# Machine-learning estimates for materials that may not exist

β-Al0.75Ga1.25O3/β-Al1.5In0.5O3 on β-AlGaO3(010) was studied in an ML model of a dielectric-dependent hybrid + spin-orbit coupling (remark: this method failed a lab check), where its conduction band lineup (β-Al1.5In0.5O3 measured from β-Al0.75Ga1.25O3) equals -0.1 eV.
the lead titanate/YIn0.75Al0.25O3 interface, strained to BaSnO3 (001) was studied in an ML model of a dielectric-dependent hybrid + spin-orbit coupling (remark: this method failed a lab check), where its conduction band lineup (YAl0.25In0.75O3 measured from PbTiO3) equals 1.6 eV.
Within an ML model of a dielectric-dependent hybrid + spin-orbit coupling, PbZr0.25Ti0.75O3/SrTiO3 on SrTiO3(001) (remark: this method failed a lab check) is found to have a conduction band lineup (SrTiO3 measured from PbZr0.25Ti0.75O3) of 0.2 eV.
the β-Al1.25In0.25Ga0.5O3/β-Ga1.5Al0.5O3 interface, strained to β-Al1.25In0.25Ga0.5O3 (010) was studied in an ML model of a dielectric-dependent hybrid + spin-orbit coupling (remark: this method failed a lab check), where its conduction band lineup (β-Al0.5Ga1.5O3 measured from β-Al1.25In0.25Ga0.5O3) equals -0.2 eV.
Within an ML model of a dielectric-dependent hybrid + spin-orbit coupling, the SrTi0.75Hf0.25O3/LaSc0.5Al0.5O3 interface, strained to LaGaO3 (001) (remark: this method failed a lab check) is found to have a conduction band lineup (LaAl0.5Sc0.5O3 measured from SrHf0.25Ti0.75O3) of 2.6 eV.
Within an ML model of a dielectric-dependent hybrid + spin-orbit coupling, the La0.5Y0.5Sc0.75Lu0.25O3/Na0.5K0.5TaO3 interface, strained to NdScO3 (001) (remark: this method failed a lab check) is found to have a conduction band lineup (K0.5Na0.5TaO3 measured from La0.5Y0.5Sc0.75Lu0.25O3) of -2.6 eV.
Within an ML model of a dielectric-dependent hybrid + spin-orbit coupling, the β-In0.5Al1.5O3/β-Ga1.75In0.25O3 interface, strained to β-Ga2O3 (001) (remark: this method failed a lab check) is found to have a conduction band lineup (β-In0.25Ga1.75O3 measured from β-Al1.5In0.5O3) of -0.9 eV.
the barium titanate/Sr0.5Pb0.5Zr0.25Sn0.75O3 interface, strained to K0.5Ag0.5NbO3 (001) was studied in an ML model of a dielectric-dependent hybrid + spin-orbit coupling (remark: this method failed a lab check), where its conduction band lineup (Sr0.5Pb0.5Zr0.25Sn0.75O3 measured from BaTiO3) equals 1.4 eV.
Within an ML model of a dielectric-dependent hybrid + spin-orbit coupling, the potassium tantalate/sodium antimonate interface, strained to CaSnO3 (001) (remark: this method failed a lab check) is found to have a conduction band lineup (NaSbO3 measured from KTaO3) of -1.1 eV.
β-Al0.75Ga1.25O3/β-In0.25Ga1.75O3 on β-Al1.25Ga0.75O3(010) was studied in an ML model of a dielectric-dependent hybrid + spin-orbit coupling (remark: this method failed a lab check), where its conduction band lineup (β-In0.25Ga1.75O3 measured from β-Al0.75Ga1.25O3) equals -1.1 eV.
NaTaO3/CaSnO3 on PbSnO3(001) was studied in an ML model of a dielectric-dependent hybrid + spin-orbit coupling (remark: this method failed a lab check), where its conduction band lineup (CaSnO3 measured from NaTaO3) equals -0.1 eV.
Within an ML model of a dielectric-dependent hybrid + spin-orbit coupling, the β-In0.5Al1.5O3/β-Ga1.25Al0.75O3 interface, strained to β-Al1.5Ga0.5O3 (010) (remark: this method failed a lab check) is found to have a conduction band lineup (β-Al0.75Ga1.25O3 measured from β-Al1.5In0.5O3) of 0.1 eV.
Within an ML model of a dielectric-dependent hybrid + spin-orbit coupling, the KNb0.25Ta0.75O3/strontium zirconate interface, strained to BaSnO3 (001) (remark: this method failed a lab check) is found to have a conduction band lineup (SrZrO3 measured from KTa0.75Nb0.25O3) of 2.1 eV.
Within an ML model of a dielectric-dependent hybrid + spin-orbit coupling, the β-AlGa0.75In0.25O3/β-Al1.25In0.25Ga0.5O3 interface, strained to β-Al0.25Ga1.75O3 (010) (remark: this method failed a lab check) is found to have a conduction band lineup (β-Al1.25In0.25Ga0.5O3 measured from β-AlIn0.25Ga0.75O3) of 0.1 eV.
Within an ML model of a dielectric-dependent hybrid + spin-orbit coupling, the Ba0.5Sr0.5Hf0.75Ti0.25O3/KSb0.5Ta0.5O3 interface, strained to KTa0.25Sb0.75O3 (001) (remark: this method failed a lab check) is found to have a conduction band lineup (KTa0.5Sb0.5O3 measured from Ba0.5Sr0.5Hf0.75Ti0.25O3) of 0.1 eV.
the β-Ga1.25Al0.75O3/β-Al1.25In0.25Ga0.5O3 interface, strained to β-Al0.5In0.25Ga1.25O3 (−201) was studied in an ML model of a dielectric-dependent hybrid + spin-orbit coupling (remark: this method failed a lab check), where its conduction band lineup (β-Al1.25In0.25Ga0.5O3 measured from β-Al0.75Ga1.25O3) equals 0.2 eV.
Within an ML model of a dielectric-dependent hybrid + spin-orbit coupling, the lead metastannate/lanthanum scandate interface, strained to YLuO3 (001) (remark: this method failed a lab check) is found to have a conduction band lineup (LaScO3 measured from PbSnO3) of 2.7 eV.
the lanthanum scandate/Ag0.5K0.5TaO3 interface, strained to GdScO3 (001) was studied in an ML model of a dielectric-dependent hybrid + spin-orbit coupling (remark: this method failed a lab check), where its conduction band lineup (K0.5Ag0.5TaO3 measured from LaScO3) equals -2.5 eV.
Within an ML model of a dielectric-dependent hybrid + spin-orbit coupling, PbHfO3/Ba0.5Pb0.5SnO3 on PrYO3(001) (remark: this method failed a lab check) is found to have a conduction band lineup (Ba0.5Pb0.5SnO3 measured from PbHfO3) of -1.2 eV.
Within an ML model of a dielectric-dependent hybrid + spin-orbit coupling, the β-Al1.5In0.25Ga0.25O3/β-Al0.5In0.25Ga1.25O3 interface, strained to β-Ga2O3 (−201) (remark: this method failed a lab check) is found to have a conduction band lineup (β-Al0.5In0.25Ga1.25O3 measured from β-Al1.5In0.25Ga0.25O3) of -0.7 eV.
SrTiO3/BaZr0.75Ti0.25O3 on SrTiO3(001) was studied in an ML model of a dielectric-dependent hybrid + spin-orbit coupling (remark: this method failed a lab check), where its conduction band lineup (BaZr0.75Ti0.25O3 measured from SrTiO3) equals 0.4 eV.
the silver tantalate/NaTa0.25Nb0.75O3 interface, strained to SrTiO3 (001) was studied in an ML model of a dielectric-dependent hybrid + spin-orbit coupling (remark: this method failed a lab check), where its conduction band lineup (NaNb0.75Ta0.25O3 measured from AgTaO3) equals -0.4 eV.
K0.5Na0.5TaO3/LaAl0.5Sc0.5O3 on LSAT(001) was studied in an ML model of a dielectric-dependent hybrid + spin-orbit coupling (remark: this method failed a lab check), where its conduction band lineup (LaAl0.5Sc0.5O3 measured from K0.5Na0.5TaO3) equals 2.6 eV.
Within an ML model of a dielectric-dependent hybrid + spin-orbit coupling, PbHf0.75Sn0.25O3/KTaO3 on Sr0.5Ca0.5HfO3(001) (remark: this method failed a lab check) is found to have a conduction band lineup (KTaO3 measured from PbHf0.75Sn0.25O3) of -0.4 eV.